# Learned estimates of DFT results for materials that may not exist (not simulated directly)

Calculations on a-Si$_{0.59}$La$_{0.41}$O$_{1.79}$ with ML-r2SCAN meta-GGA (remark: a learned potential made the glass) yield an estimated band gap including tail states of 4.56 eV.
Calculations on the (110) surface of NiCo2O4 (space group P4122) (from the bulk band edges) with ML-r2SCAN+U yield a VBM depth below vacuum of 5.55 eV.
With ML-r2SCAN meta-GGA, we obtain for YZn on 3C-SiC (110) an interfacial energy of 1.50 J/m².
With an ML model of a dielectric-dependent hybrid with spin–orbit coupling, we obtain for β-Al1.25In0.5Ga0.25O3/β-Al0.5Ga1.5O3 on β-In0.25Ga1.75O3(−201) (remark: this method failed a lab check) a valence-band edge of β-Al$_{1.25}$In$_{0.5}$Ga$_{0.25}$O$_{3}$ above that of β-Al$_{0.5}$Ga$_{1.5}$O$_{3}$ of -0.01 eV.
With ML-r2SCAN+rVV10, we obtain for the MoB$_{2}$ (01−12)–Co (0001) interface (remark: this method failed a lab check) an interfacial work of separation of 3.82 J/m².
Calculations on cubic intermetallic Cu$_{2}$TiCa (1 1 0) (space group Fm-3m) with ML-RPBE yield an energy of hydrogen adsorption with the revised Perdew–Burke–Ernzerhof (RPBE) functional of -0.67 eV.
With ML-r2SCAN+U, we obtain for Li2GaCrO4 (space group P-3m1) a hole mass of 6.0 m₀.
With ML-r2SCAN, quasi-harmonic to first order, we obtain for Mg2CO4 (space group C2/m) a r²SCAN orientation-averaged coefficient of linear thermal expansion at room temperature of 11.3 10⁻⁶/K.
With ML-r2SCAN with hybrid band edges, we obtain for the WSe$_{2}$ monolayer–a-Dy$_{0.8}$Hf$_{0.2}$O$_{1.6}$ interface (remark: a learned potential made the glass; this method failed a lab check; 4f levels left out) a conduction-band edge of Dy$_{0.8}$Hf$_{0.2}$O$_{1.6}$ above that of WSe$_{2}$ of 2.57 eV.
Calculations on triclinic Li$_{6}$HgBr$_{6}$Cl$_{2}$ (space group P-1) with ML-r2SCAN+rVV10 yield an electron band mass of 0.72 m₀.
With ML-RPBE, we obtain for the (211) surface of BaNiO3 (space group Pm-3m) an energy of chlorine adsorption with the revised Perdew–Burke–Ernzerhof (RPBE) functional of -0.08 eV.
Calculations on amorphous Sb25Si34Te41 with ML-r2SCAN meta-GGA (remark: a learned potential made the glass) yield a static relative permittivity ε$_{r}$ of 20.2.
With ML-RPBE, we obtain for triclinic YMgSiNiSbRh (1 0 0) (space group P-1) a RPBE adsorption energy of CO of -1.42 eV.
Calculations on interstitial Sr in RuAl2 (space group Fddd) with ML-r2SCAN with HSE06 band edges (remark: further charges may be stable) yield a (+1/0) charge transition level above the VBM of 0.71 eV.
With an ML model of a dielectric-dependent hybrid with spin–orbit coupling, we obtain for a NaSbO$_{3}$/LaScO$_{3}$ heterostructure grown on SrHfO$_{3}$(001) (remark: this method failed a lab check) a valence-band edge of NaSbO$_{3}$ above that of LaScO$_{3}$ of -0.37 eV.
With ML-r2SCAN+rVV10, we obtain for Cs$_{2}$TeBr$_{6}$ (100) [Fm-3m] on KNbO$_{3}$ (100) [Amm2] (remark: this method failed a lab check) an interfacial work of separation of 0.26 J/m².
With ML-r2SCAN+rVV10, we obtain for triclinic C$_{19}$H$_{12}$N$_{2}$O$_{2}$S (space group P-1) a hole mass of 7.9 m₀.
Calculations on a Sn$_{0.0625}$Si$_{0.9375}$/Ge$_{0.125}$Si$_{0.875}$ heterostructure grown on Si$_{0.25}$Ge$_{0.75}$(001) with ML-HSE06 with spin–orbit coupling (remark: this method failed a lab check) yield a conduction-band edge of Si$_{0.875}$Ge$_{0.125}$ above that of Si$_{0.9375}$Sn$_{0.0625}$ of -0.04 eV.
Calculations on triclinic intermetallic ScZn$_{16}$Ga$_{2}$Cu$_{14}$ (0 2 1) (space group P1) with ML-RPBE yield a RPBE adsorption energy of CO of -0.82 eV.
With ML-r2SCAN meta-GGA, we obtain for amorphous Al57Si25Sc18 oxide (remark: a learned potential made the glass) a static relative permittivity ε$_{r}$ of 8.6.
Calculations on Y at infinite dilution in α-Cr with ML-r2SCAN meta-GGA yield a ΔH$_{sol}$ (elemental solute reference) of 3.23 eV.
Calculations on Ga on Nb's site in GaNbO4 (space group P2/c) (in the growth that favours it most) with ML-r2SCAN with HSE06 band edges (remark: further charges may be stable) yield an energy of defect formation with the Fermi level at the gap centre of 1.25 eV.
With ML-r2SCAN+rVV10, we obtain for a-Hf$_{0.7}$N$_{0.22}$Si$_{0.08}$ (1.944 g/cm3) (remark: a learned potential made the glass) a Young's modulus E of 139 GPa.
With ML-r2SCAN+rVV10, we obtain for Na (111) [Im-3m] on Al$_{2}$O$_{3}$ (01-12) [R-3c], fit 2 (remark: this method failed a lab check) an interfacial work of separation of 0.62 J/m².
Calculations on the In$_\text{Ag}$ defect in monoclinic Ag$_{2}$In$_{2}$TeS$_{3}$ (space group C2) with ML-HSE06 hybrid DFT (remark: further charges may be stable) yield a (+1/0) charge transition level above the VBM of 1.26 eV.
With ML-r2SCAN+rVV10, we obtain for rhombohedral Rb$_{3}$AgSe$_{2}$ (rubidium silver selenide) (space group R-3c) an electron band mass of 0.38 m₀.
With ML-r2SCAN+rVV10 with HSE06 band edges, we obtain for a Co (10-10) contact to phosphorene monolayer (remark: this method failed a lab check) an electron barrier height of 0.61 eV.
With ML-r2SCAN meta-GGA, we obtain for the neutral Vac$_\text{O}$ defect in tetragonal KGaO$_{2}$ (potassium gallium oxide) (space group I-42d) (μ_O at the O-rich limit) a defect formation energy of 4.51 eV.
Calculations on a β-Ga$_{2}$O$_{3}$/β-AlGa$_{0.75}$In$_{0.25}$O$_{3}$ heterostructure grown on β-In$_{0.25}$Ga$_{1.75}$O$_{3}$(010) with an ML model of a dielectric-dependent hybrid with spin–orbit coupling (remark: this method failed a lab check) yield a valence-band edge of β-Ga$_{2}$O$_{3}$ above that of β-AlIn$_{0.25}$Ga$_{0.75}$O$_{3}$ of 0.10 eV.
With ML-r2SCAN+rVV10 with HSE06 band edges, we obtain for Si$_{2}$CN$_{4}$ (100) [Aea2] on Bi$_{12}$GeO$_{20}$ (100) [I23] a valence-band edge of Si$_{2}$CN$_{4}$ above that of Bi$_{12}$GeO$_{20}$ of 0.21 eV.
With ML-r2SCAN meta-GGA, we obtain for cubic Zr$_{3}$AgO (zirconium silver oxide) (space group Pm-3m) a rigidity modulus of 53 GPa.
Calculations on the (10-11) surface of TlGaTe2 (space group R-3m) (from the bulk band edges) with ML-r2SCAN+rVV10 yield a VBM depth below vacuum of 4.50 eV.